Estimated by a model fitted to DFT

Crystal	Theory	Remark	Result
P63/mmc Ru(10-11) on Pnma Sr2Ge(100)	ML-estimated r2SCAN+rVV10	this method failed a lab check: work of separation	separation work 1.9 J/m^2
TaIrTe4(001) deposited on Al(100)	ML-estimated r2SCAN+rVV10	-	separation work 0.5 J/m^2
TmNiSb(100) deposited on cubic CdSe(100)	ML-estimated r2SCAN+rVV10	-	separation work 1.8 J/m^2
Bi(01-12) deposited on Sc2C(01-11)	ML-estimated r2SCAN+rVV10	-	separation work 1.8 J/m^2
SrAg5(0001) deposited on Pd2Si(11-21)	ML-estimated r2SCAN+rVV10	-	separation work 2.4 J/m^2
SrBi2O4(100) deposited on HfSiO4(100)	ML-estimated r2SCAN+rVV10	-	separation work 0.5 J/m^2
ZrTe3(10-1) deposited on CaGeN2(001)	ML-estimated r2SCAN+rVV10	this method failed a lab check: work of separation	separation work 1.2 J/m^2
Ra(110) deposited on HgIn(11-20)	ML-estimated r2SCAN+rVV10	-	separation work 1.4 J/m^2
P6422 TaSi2(0001) on P63mc CdS(0001)A	ML-estimated r2SCAN+rVV10	this method failed a lab check: work of separation	separation work 1.3 J/m^2
RbAu(110) deposited on Ar(110)	ML-estimated r2SCAN+rVV10	-	separation work 0.1 J/m^2
Au(111) on top of HfO2(210) (polar orthorhombic hafnia type)	ML-estimated r2SCAN+rVV10	this method failed a lab check: a work of adhesion's change between two substrates	ideal work of separation (W_sep) 0.9 J/m^2
Ti5Se4(100) deposited on HoS(100)	ML-estimated r2SCAN+rVV10	-	separation work 0.7 J/m^2
In(110) deposited on Hf5Ge3(10-10)	ML-estimated r2SCAN+rVV10	-	separation work 2.6 J/m^2
Co2MnGe(100) deposited on PtSb(10-10)	ML-estimated r2SCAN+rVV10	-	separation work 2.7 J/m^2
Ta2C(01-11) deposited on hexagonal La(0001)	ML-estimated r2SCAN+rVV10	-	separation work 2.6 J/m^2
TiSb2(101) deposited on MgGeP2(110)	ML-estimated r2SCAN+rVV10	this method failed a lab check: work of separation	separation work 1.2 J/m^2
Ru(0001) deposited on Pd3Te2(010)	ML-estimated r2SCAN+rVV10	-	separation work 2.8 J/m^2
Ge(100) deposited on Na2O(111)	ML-estimated r2SCAN+rVV10	-	separation work 0.5 J/m^2
V3Sb(111) deposited on Ti2AlN(0001)	ML-estimated r2SCAN+rVV10	-	separation work 4.1 J/m^2
MgF2(100) deposited on NaF(100)	ML-estimated r2SCAN+rVV10	-	separation work 0.3 J/m^2
Co2MnAl(100) deposited on CeO2(111)	ML-estimated r2SCAN+rVV10	this method failed a lab check: work of separation	separation work 2.4 J/m^2
Au(100) deposited on TiB(001)	ML-estimated r2SCAN+rVV10	-	separation work 3.5 J/m^2
Au(110) deposited on Th(100)	ML-estimated r2SCAN+rVV10	-	separation work 3.6 J/m^2
Mo2GaC(10-12) deposited on Ti2O(10-10)	ML-estimated r2SCAN+rVV10	-	separation work 5.4 J/m^2